* Cs4Cu3F10 [C2/m]: ML-r²SCAN+U effective mass (holes) 11.4 m_0
* KNa2La2ScSe6 [P-3]: ML-r²SCAN+rVV10 effective mass (holes) 1.22 m_0
* O4 Sr1 Y2 [Fd-3m]: ML-r2SCAN effective mass (holes) 2.29 m_0
* Mg1 Se2 [Pa-3]: ML-r2SCAN effective mass (holes) 0.95 m_0
* MgCd2As2 [I41/acd]: ML-r2SCAN effective mass (holes) 0.55 m_0
* Ca2 Cl7 Cs1 Na2 [Imm2]: ML-r²SCAN+rVV10 effective mass (holes) 4.8 m_0
* P2 Ru1 Si3 [P1]: ML-r2SCAN effective mass (holes) 0.60 m_0
* Ga2 K1 Nb2 O16 P2 Pu1 [Pmma]: ML-r2SCAN effective mass (holes) 18.6 m_0